Estimates for ideal, clean interfaces

ML-estimated r2SCAN+rVV10 predicts that rhombohedral HgIn(01-12)/orthorhombic V6Si5(010) has an interfacial work of separation of 2.03 J m⁻². ML-estimated r2SCAN+rVV10 gives cubic SnF3(110)/HfO2(010) (Pbca) an interfacial work of separation of 1.45 J m⁻². ML-estimated r2SCAN+rVV10 predicts that tetragonal ZnGa2Se4(100)/tetragonal ZnGeAs2(100) has an interfacial work of separation of 0.79 J m⁻². ML-estimated r2SCAN+rVV10 predicts that a film of Cu(001) on orthorhombic perovskite-type SrSnO3(001) (remark: this method failed a lab check: a work of adhesion's change between two substrates) has an interfacial work of separation of 1.6 J m⁻². ML-estimated r2SCAN+rVV10 gives cubic LaPb3(111)/InSe(0001) (P-6m2) (remark: this method failed a lab check: work of separation) an interfacial work of separation of 0.45 J m⁻². ML-estimated r2SCAN+rVV10 predicts that cubic ZrN(100)/hexagonal Zr3Al3C5(0001) has an interfacial work of separation of 1.92 J m⁻². ML-estimated r2SCAN+rVV10 predicts that Fd-3m NdMg2(111) on R-3c PrAlO3(0001) (remark: this method failed a lab check: work of separation) has an interfacial work of separation of 1.6 J m⁻². ML-estimated r2SCAN+rVV10 predicts that rhombohedral SrCN2(01-12)/half-Heusler YNiSb(110) has an interfacial work of separation of 1.06 J m⁻². ML-estimated r2SCAN+rVV10 gives a film of Os(0001) on andalusite-type Al2SiO5(101) (remark: this method failed a lab check: a work of adhesion's change between two substrates) an interfacial work of separation of 1.05 J m⁻². ML-estimated r2SCAN+rVV10 predicts that Al(001) on WO3(001) (monoclinic tungsten trioxide structure) (remark: this method failed a lab check: a work of adhesion's change between two substrates) has an interfacial work of separation of 1.49 J m⁻². ML-estimated r2SCAN+rVV10 predicts that orthorhombic Fe3C(010)/tetragonal ZnSnAs2(110) (remark: this method failed a lab check: work of separation) has an interfacial work of separation of 2.44 J m⁻². ML-estimated r2SCAN+rVV10 gives rhombohedral SmSI(0001)/chalcopyrite-type CuPN2(100) an interfacial work of separation of 0.38 J m⁻². ML-estimated r2SCAN+rVV10 gives hexagonal Cd(10-10)/hexagonal LaCu2(10-11) an interfacial work of separation of 1.85 J m⁻². ML-estimated r2SCAN+rVV10 predicts that cubic Mo3Si(110)/orthorhombic RuGa2(111) (remark: this method failed a lab check: work of separation) has an interfacial work of separation of 4.01 J m⁻². ML-estimated r2SCAN+rVV10 gives cubic YB6(111)/cubic BaSnO3(100) (remark: this method failed a lab check: work of separation) an interfacial work of separation of 1.85 J m⁻². ML-estimated r2SCAN+rVV10 predicts that R-3m GaGeTe(0001) on I-42d AgAlSe2(101) has an interfacial work of separation of 0.22 J m⁻². ML-estimated r2SCAN+rVV10 predicts that orthorhombic LaScO3(001)/orthorhombic PbBi2S4(001) has an interfacial work of separation of 0.92 J m⁻². ML-estimated r2SCAN+rVV10 predicts that cubic ScSe(100)/cubic ScB12(100) has an interfacial work of separation of 2.28 J m⁻². ML-estimated r2SCAN+rVV10 gives cubic V3Si(100)/hexagonal ZnO(10-10) (remark: this method failed a lab check: work of separation) an interfacial work of separation of 2.35 J m⁻². ML-estimated r2SCAN+rVV10 predicts that Pm-3m TiRu(100) on I4/mcm CsN3(110) (remark: this method failed a lab check: work of separation) has an interfacial work of separation of 0.58 J m⁻². ML-estimated r2SCAN+rVV10 gives TiSi2(001) (Fddd)/cubic Co2MnSi(211) an interfacial work of separation of 4.34 J m⁻². ML-estimated r2SCAN+rVV10 gives orthorhombic ZrPtGe(001)/monoclinic Cu2GeSe3(010) (remark: this method failed a lab check: work of separation) an interfacial work of separation of 1.65 J m⁻². ML-estimated r2SCAN+rVV10 predicts that hexagonal Mg(0001)/tetragonal AlInAs2(100) [zincblende (110)] (remark: this method failed a lab check: work of separation) has an interfacial work of separation of 1.04 J m⁻². ML-estimated r2SCAN+rVV10 predicts that cubic LaPd3(111)/cubic YIr2(111) has an interfacial work of separation of 2.84 J m⁻². ML-estimated r2SCAN+rVV10 predicts that Cmc21 ZrGeTe4(010) on Immm K2PtS2(011) has an interfacial work of separation of 0.25 J m⁻². ML-estimated r2SCAN+rVV10 predicts that orthorhombic CaZrO3(010)/cubic CeO2(110) has an interfacial work of separation of 1.56 J m⁻². ML-estimated r2SCAN+rVV10 predicts that Cmcm NbB(010) on Cmcm Fe3Al2Si4(021) has an interfacial work of separation of 4.23 J m⁻². ML-estimated r2SCAN+rVV10 predicts that L21 Co2FeAl(110)/orthorhombic BaAg2(011) has an interfacial work of separation of 1.91 J m⁻². ML-estimated r2SCAN+rVV10 gives Pm-3m ScRh3(110) on R-3m RbSmSe2(10-14) (remark: this method failed a lab check: work of separation) an interfacial work of separation of 1.64 J m⁻². ML-estimated r2SCAN+rVV10 predicts that hexagonal AuSn(10-11)/fcc Ag(100) has an interfacial work of separation of 1.71 J m⁻². ML-estimated r2SCAN+rVV10 gives cubic YSe(100)/α-Ti3AlC2(0001) an interfacial work of separation of 2.11 J m⁻². ML-estimated r2SCAN+rVV10 predicts that monoclinic HfSe3(001)/orthorhombic MgB4(001) has an interfacial work of separation of 1.16 J m⁻².